Estimates, from a fitted model

For each compound: ML-estimated volume per atom [Å³]; ML-estimated melting temperature T_m [K]; ML-estimated incompressibility [GPa]; ML-estimated Debye temperature [kelvins]
orthorhombic PCoC₂N₃F₅ (Imma) 15.2 500 18.1 257
CsCu₂S₃ 23 910 37.1 211
Rb₂SrP₄O₁₂ 15.7 1100 35.7 344
K₂CsMoF₆ 18.7 1100 36.1 253
GdCrB4 10.1 2400 206 761
P4/nmm LaAsPbO 23 1500 62 205
Ba₂Ni₃Cl₂O₄ 17.8 1700 54 270
Sr₂LuSbO₆ 13.7 2500 151 451